{"compound": "monoclinic AlV3O9", "space_group": "C2/c", "system": "Si atom occupying a vanadium lattice site", "method": "ML-r2SCAN with HSE06 band edges", "remark": "further charges may be stable", "transition level above valence band (0/-1) [eV]": 1.60}
{"compound": "hexagonal ZrPd2Sn", "space_group": "P6_3/mmc", "method": "ML-r2SCAN", "formation energy [eV/atom]": -0.74}
{"compound": "Sr2LaMn2O7", "space_group": "I4mm", "method": "ML-r2SCAN+U", "estimated band gap [eV]": 0.00}
{"compound": "orthorhombic Zr4Ta3BiSN3 (001) surface", "space_group": "Cmm2", "method": "ML-r2SCAN", "surface energy [J/m2]": 0.29}
{"compound": "Si0.71875Ge0.25Sn0.03125/Si heterojunction, pseudomorphic on Ge(110)", "method": "ML-HSE06 with spin–orbit coupling", "remark": "this method failed a lab check", "electron barrier from the first layer into the second [eV]": -0.19}
{"compound": "rhombohedral La2AuGaTe5", "space_group": "R-3", "method": "ML-r2SCAN+rVV10", "shear modulus [GPa]": 19.3}
{"compound": "Nd3Ge6N11", "space_group": "P4bm", "system": "Si on Ge's site", "method": "an ML model of the study of a defect (r2SCAN, against HSE06's band edges, with one trapped carrier's self-interaction removed)", "remark": "further charges may be stable", "defect's formation energy in mid-gap, under the growth that favours it [eV]": 0.04}
{"compound": "rhombohedral NbCo3 (10-14) surface", "space_group": "R-3m", "method": "ML-r2SCAN", "surface energy [J/m2]": 2.62}
{"compound": "fcc Pd", "system": "dilute-limit Mn incorporation", "method": "ML-r2SCAN", "heat of solution from its element [eV]": -1.64}
{"compound": "tetragonal La8InCo6Ni (001) surface", "space_group": "P4mm", "method": "an ML model of the study of adsorption in HSE06 (starting from r2SCAN's structures)", "adsorption energy of Cl by HSE06 [eV]": -2.60}
{"compound": "orthorhombic Ca12AlGaCo2Ni2", "space_group": "Immm", "method": "ML-r2SCAN", "estimated band gap [eV]": 0.00}
{"compound": "Pt8NiSi2", "space_group": "Immm", "method": "ML-r2SCAN", "bulk modulus [GPa]": 232}
{"compound": "monoclinic Sr2ZnBiP", "space_group": "P2_1/m", "system": "Ti atom occupying a Zn lattice site, in the growth that favours it most", "method": "ML-r2SCAN+rVV10 with HSE06 band edges", "remark": "further charges may be stable", "formation energy with Fermi level in mid gap [eV]": 1.84}
{"compound": "trigonal Mn2ZnNi7W2", "space_group": "P3m1", "method": "ML-r2SCAN", "estimated band gap [eV]": 0.00}
{"compound": "Tm2MgSe4 spinel", "method": "ML-r2SCAN", "bulk modulus [GPa]": 59}
{"compound": "tetragonal Fr2PuBr2I4", "space_group": "I4/mmm", "method": "ML-HSE06", "estimated band gap [eV]": 1.66}
{"compound": "orthorhombic Zr2Mn3Si", "space_group": "F222", "method": "ML-r2SCAN", "estimated band gap [eV]": 0.00}
{"compound": "monoclinic Ac2Bi4O9", "space_group": "P2_1/c", "method": "ML-r2SCAN", "static dielectric constant": 31.5}
{"compound": "orthorhombic Na2LiInP2", "space_group": "Cmce", "method": "ML-r2SCAN", "static dielectric constant": 14.8}
{"compound": "orthorhombic Cs2GaO4", "space_group": "Pbam", "system": "Cs self-interstitial, in the growth that favours it most", "method": "ML-r2SCAN with HSE06 band edges", "remark": "further charges may be stable", "formation energy with Fermi level in mid gap [eV]": 1.48}
{"compound": "amorphous Si0.9Al0.1O1.95 on SiGe", "method": "ML-r2SCAN with hybrid band edges", "remark": "a learned potential made the glass; this method failed a lab check", "electron barrier [eV]": 3.57}
{"compound": "monoclinic Ba2FeScS5", "space_group": "Cc", "method": "ML-r2SCAN+rVV10 and PBEsol+U", "electronic permittivity": 7.04}
{"compound": "orthorhombic ZrTaCo2", "space_group": "Pmmn", "method": "ML-r2SCAN", "estimated band gap [eV]": 0.00}
{"compound": "monoclinic Ca4La4Y5Sc4Ti5", "space_group": "C2/m", "method": "ML-PBEsol with spin–orbit coupling", "resistivity at 300 K [μΩ cm]": 223}